Surrogate-model predictions for materials that may not exist (not first-principles results):

ML-r2SCAN+rVV10 gives Mo-terminated MoC (0001) covered by TiN (001) (remark: this method failed a lab check) a work of separation of 2.71 J/m². ML-DD-RSH-CAM gives Ni on Hf's site in MgHf2O5 (Cmcm) (remark: further charges may be stable) a transition level above valence band (+1/0) of 1.52 eV. ML-r2SCAN with HSE06 band edges gives a WB contact to β-Ga2O3 (-201) (remark: this method failed a lab check) an electron barrier of 0.16 eV. ML-r2SCAN+rVV10 gives the monoclinic Fr2MnIn2Hg4Te9(101) surface (C2, #5) an ionization energy of 4.86 eV. ML-r2SCAN+rVV10 with HSE06 band edges predicts that Pnma Ni2Ge(100) on Fm-3m MgO(100), fit 2 (remark: this method failed a lab check) has an electron barrier of 3.41 eV. ML-r2SCAN with hybrid band edges predicts that the 4H-SiC–amorphous B0.8Zn0.2O1.4 interface (remark: a learned potential made the glass; this method failed a lab check) has an electron barrier of 2.04 eV. ML-r2SCAN+rVV10 predicts that Ge0.35Te0.26Se0.39 glass (remark: a learned potential made the glass) has a formation energy of -0.09 eV/atom. ML-r2SCAN+rVV10 with HSE06 band edges predicts that P-3m1 MgBr2(0001) on R-3m SmSI(0001) (remark: 4f levels left out) has a valence offset (film less substrate) of -1.31 eV. ML-r2SCAN predicts that WSiNi4 (F-43m) has a shear modulus of 113 GPa. ML-r2SCAN+rVV10 gives monoclinic BaZn(SeO3)2 (P2_1/c, #14) a hole mass of 6.3 m_e. ML-r2SCAN+rVV10 gives the rhombohedral barium orthoborate(01-12) surface (R-3c, #167) a surface energy of 0.76 J/m2. ML-r2SCAN predicts that the rhombohedral TlIn5Zr2(BO3)8(0001) surface (R-3, #148) has an ionization energy of 6.27 eV.